Rough figures, taken from calculations and perturbed at random.

Modelling a defect pair of magnesium substituting for boron and magnesium substituting for boron in c-boron nitride with approximate r²SCAN, one finds that the transition level above valence band (0/-1) is about 0.2 eV.
The entry for a defect pair of an aluminum vacancy defect and hafnium substituting for aluminum in corundum (aluminum oxide) records the approximate r²SCAN transition level above valence band (-1/-2) as about 1.10 eV.
In the approximate PBE0 description of Ga on Al's site next to Y on Al's site in α-Al2O3 (R-3c), the transition level above valence band (+1/0) is 0.6 eV.
Approximate r²SCAN predicts the transition level above valence band (+4/+2) for C on O's site next to F on O's site in monoclinic HfO2 (P21/c) to be 1.8 eV.
The approximate PBE0 number for the transition level above valence band (-1/-2) of a defect pair of a nitrogen vacancy defect and hafnium substituting for silicon in beta-silicon nitride is about 5.24 eV.
When a defect pair of an oxygen interstitial and germanium substituting for silicon in β-silicon nitride (remark: the host may rearrange around Ge_Si–O_i(-2)) is treated with approximate HSE, the transition level above valence band (0/-2) is 2.79 eV.
The table lists the approximate HSE transition level above valence band (+1/0) for a defect pair of zinc substituting for gallium and manganese substituting for gallium in wurtzite gallium(III) nitride as 1.49 eV.
